Estimates, from a fitted model

Columns: ML-estimated bandgap [eV]; ML-estimated mean atomic volume [Å³]; ML-estimated static dielectric constant
CaMg2H7Ni 2.35 9.7 11.7
Ba2Ti4O9F2 3.20 12.9 37.9
La3FeAlS7 1.69 22 16.1
Mg2Si0.95Sn0.05 0.76 22 21.1
CdSnAsP 0.72 26 14.4
NaNbAsS4 1.80 23 16.6
Mg3B3As5 1.44 18.1 13.3
Co2.9Mg0.1N4 0.97 9.8 14.7
ZnHfN2 2.69 12.2 32.4
Mg0.8742Mn0.0558Zn2.022Ga0.048O3 3.74 11.9 8.1
Cd4Sb2F3 1.11 20 19.6
Cd(YO3)2 4.11 13.0 11.4
Na4Ga4Ge19 0.83 23 18.9
YCuSCl 2.43 21 11.6
TaTlSe3 0.43 26 40.9
GeSe7Bi4 0.42 27 110